All values below are estimates from a machine-learned model of what the named method would give, not calculations or measurements. Some random noise has been added.

Estimated r²SCAN predicts the interface segregation energy for interstitial sulfur at the buried interface of PtGe-covered Si(100) (remark: an idealized interface) to be -3.35 eV.
The estimated HSE06 number for the binding energy (positive if they attract) (between neutral defects) of an Al interstitial paired with a Sb-on-O substitution in theta-alumina is 3.70 eV.
For the chlorine interstitial at an interface site in the LaZn/Si(100) stack (remark: an idealized interface), the segregation energy (minimum dopant energy over interface sites minus its energy within the semiconductor) at the estimated r²SCAN level of theory is -6.3 eV.
In the estimated HSE06 description of Se substituting for Sb neighboring Sc at an interstitial site in gallium(III) antimonide, the E_bind (isolated defects minus complex) for neutral defects is 0.20 eV.
Estimated work of separation (relaxed, with the impurity staying on whichever surface gives the lower energy) for the Ni(001)/bixbyite-type In2O3(110) interface after the addition of sulfur at 0.67 monolayer coverage (remark: this method failed a lab check: a work of adhesion's change between two substrates) (estimated r2SCAN+rVV10): 0.6 J/m^2.
Modelling Re on Ge's site next to Sc on Si's site in zinc-blende SiGe (F-43m, an ordered alloy) with estimated HSE06, one finds that the binding energy (positive if they attract) (between neutral defects) is 1.6 eV.
The estimated HSE06 prediction for the interstitial trapping energy (energy before capture minus energy after, neutral charge states throughout) of the defect in diamond cubic Si (Fd-3m) made by adding an interstitial oxygen atom to a vacancy decorated with two B on adjacent substitutional sites is about 2.78 eV.
Estimated HSE06 | H on O's site next to N on O's site in ceria (CeO2) (Fm-3m) | binding energy E$_b$ (neutral pair from neutral constituents, energy cost of separating the pair) | about 0.2 eV
Modelling the Li–Sc complex (Li_i–Sc_i) in Si with estimated HSE06, one finds that the binding energy (positive = bound) for neutral pair from neutral constituents is 1.3 eV.
[estimated HSE06] The complex binding energy (positive means attraction) for neutral pair from neutral constituents for a nearest-neighbor Na_i–W_i pair in rutile SnO2 is 0.3 eV.
The value we adopt for the estimated r2SCAN+rVV10 work of separation of the interface between Ir(001) and Ta2O5(110) containing hydrogen at 10.9 atoms per nm² (remark: this method failed a lab check: a work of adhesion's change between two substrates) is 0.67 J/m^2.
The value we adopt for the estimated r²SCAN work of adhesion (energy per area to part the interface into relaxed surfaces, leaving the impurity where the energy is lower) of Ni(111) on α-silicon nitride-type Si3N4(0001) with an amount of manganese equivalent to 0.56 ML where the two meet (remark: not checked against measurements) is 3.1 J/m^2.
